None of the values below was calculated or measured; each is a machine-learned estimate of what the named method would yield. Some random noise has been added.

The ML-predicted r2SCAN result for the interface segregation energy (referenced to the dopant inside the semiconductor, negative if the best interface site attracts it) of Be substituting for Si in the interfacial region of Pt3In (relaxed from COD 9009698)/Si(110) (remark: an idealized interface) is -2.08 eV.
Property: defect binding energy (pair and separate parts all uncharged, positive means bound); system: the nearest-neighbour pair of an interstitial Pt atom and Au occupying one B site in BN (P63/mmc); ML-predicted HSE06 value: about 5.0 eV.
With ML-predicted r2SCAN+rVV10, the relaxed work of adhesion for the Nb(110)/ζ-Fe2N-type Mo2C(111) interface after the addition of Mg at 0.31 monolayer coverage (remark: this method has passed no lab check, and failed one on pairs that react) is 3.7 J/m².
The ML-predicted r2SCAN number for the interfacial dopant segregation energy of the WSi2/Si(001) interface with Al on the Si sublattice (remark: an idealized interface) is -1.06 eV.
Modelling the first-neighbour pair formed by an empty Zn lattice site and substitutional Br on the O site in wurtzite ZnO with ML-predicted HSE06, one finds that the neutral complex binding energy is 3.8 eV.
The predicted neutral complex binding energy for the Nb-on-Ge substitution with the Li interstitial as its nearest neighbour in Ge (Fd-3m), using ML-predicted HSE06, is 0.76 eV.
Here the work of separation (relaxed, with the impurity staying on whichever surface gives the lower energy) for the Pt(001)/HfSiO4(100) (zircon structure) stack with S at 11.9 atoms per nm² between the layers (remark: not checked against measurements) is given by ML-predicted r2SCAN as about 0.0 J/m2.
Evaluating the bulk-to-interface segregation energy for Mg occupying one Si site at the interface of amorphous Y0.8Sr0.2O1.4 on Si(001) (remark: an idealized interface; a learned potential made the glass) with ML-predicted r2SCAN gives -1.10 eV.
For a single Zr interstitial immediately neighbouring Ba occupying one Al site in rhombohedral LaAlO3 (remark: all defects neutral), we find the ML-predicted HSE06 defect-pair binding energy to be about 5.1 eV.
What does ML-predicted r2SCAN give for the segregation energy of an extra Cr atom between lattice sites at the Si(001) face beneath a layer of Be5Au (remark: an idealized interface)? -0.9 eV.
This section concerns Cu(111) on tugarinovite-type MoO2(100) with B at 11.0 atoms per nm² where the two meet (remark: this method has passed no lab check, and failed one on pairs that react), whose film-substrate work of separation (including relaxation, with the impurity remaining on the surface where it is more stable) in ML-predicted r2SCAN+rVV10 is 2.3 J/m².
Next is a single N interstitial where Pt2Ge meets Si(111) (remark: an idealized interface), where ML-predicted r2SCAN puts the segregation energy per dopant atom at -1.3 eV.
Using ML-predicted r2SCAN, we find that the work of separation (relaxed, with the impurity staying on whichever surface gives the lower energy) for the Sb(0001)-on-B-ended ScB2(11-21) (aluminium diboride structure) interface carrying 6.7e14 atoms/cm² of Cr (remark: not checked against measurements) is about 1.96 J/m².
What does ML-predicted r2SCAN+rVV10 give for the relaxed separation energy per unit area of a layer of Bi(0001) on a substrate of Ti2N(111) (anti-rutile structure) with 2.3e14 O atoms per square centimetre sandwiched between them (remark: this method has passed no lab check, and failed one on pairs that react)? about 0.82 J/m².
With exchange and correlation described by ML-predicted r2SCAN, the bulk-to-interface segregation energy for Se at a site normally held by Si placed at the BaSi-on-Si(001) interface (remark: an idealized interface) is about -3.4 eV.
The ML-predicted r2SCAN result for the bulk-to-interface segregation energy of the Sn-on-Si substitution at the junction of Na and SiGe(001) (remark: an idealized interface) is -0.31 eV.
With the ML-predicted r2SCAN functional, the solute segregation energy (energy with the dopant at its preferred interface site less that with it in the semiconductor) for the W_i defect at the interface of SiGe(110) with an overlayer of LaSi2 (remark: an idealized interface) works out to about -1.77 eV.
Q: What is the ML-predicted HSE06 binding energy (separated minus paired, all defects neutral) for Mg occupying one Si site next to P occupying one Si site in silicon? A: about 2.1 eV.
